Machine-learning estimates for possibly hypothetical materials

Te8NiSn2 (Cmmm); ML-r2SCAN meta-GGA; R at λ = 450 nm: 63.8 %
PtPdRhSb (F-43m); ML-r2SCAN meta-GGA; R at λ = 450 nm: 45.4 %
MgSn2P2 (P63/mmc); ML-r2SCAN meta-GGA; R at λ = 450 nm: 49.6 %
Ag4Li8Y (C2); ML-r2SCAN meta-GGA; R at λ = 450 nm: 66.1 %
GaCuInMn (Immm); ML-r2SCAN meta-GGA; R at λ = 450 nm: 57.8 %
Rh4Ta (P4/mmm); ML-r2SCAN meta-GGA; R at λ = 450 nm: 63.7 %
Pd7Hf (I4/mmm); ML-r2SCAN meta-GGA; R at λ = 450 nm: 57.6 %
CoPrSi3 (I4mm); ML-r2SCAN meta-GGA; R at λ = 450 nm: 52.4 %